Estimates from a network trained on simulations for known or invented materials (not first-principles results):

Si14Ga11Se52S23 glass was studied in an ML model of a learned potential, where its specific mass equals 3.32 g/cm^3.
75.8SiO2-12.4Al2O3-8.1Ta2O5-3.7Y2O3 glass (mol%) was studied in an ML model of a learned potential, where its specific mass equals 3.10 g/cm^3.
Within an ML model of a learned potential, As22Ge25Si15S33Te5 glass is found to have a specific mass of 3.39 g/cm^3.
Si8Ge4Se73S15 glass was studied in an ML model of a learned potential, where its specific mass equals 3.51 g/cm^3.
Within an ML model of a learned potential, 46.3SiO2-40.7SrO-13La2O3 glass (mol%) is found to have a specific mass of 4.24 g/cm^3.
amorphous La48Sb38Ta14 oxynitride with 37% N was studied in an ML model of a learned potential, where its specific mass equals 5.99 g/cm^3.
Within an ML model of a learned potential, Ge0.82Ti0.18O1.085N0.61 glass is found to have a specific mass of 3.95 g/cm^3.
Within an ML model of a learned potential, 61MgO-32.1SiO2-7Y2O3 glass (mol%) is found to have a specific mass of 3.22 g/cm^3.
Within an ML model of a learned potential, amorphous Ge28Ga13Se42Te17 is found to have a specific mass of 4.78 g/cm^3.
Within an ML model of a learned potential, Ga0.9Ti0.1O1.166N0.256 glass is found to have a specific mass of 4.38 g/cm^3.
Within an ML model of a learned potential, As5Ga10Si19Se34Te32 glass is found to have a specific mass of 4.17 g/cm^3.
Within an ML model of a learned potential, amorphous Si38Ta37Mg19Ti6 oxide is found to have a specific mass of 4.52 g/cm^3.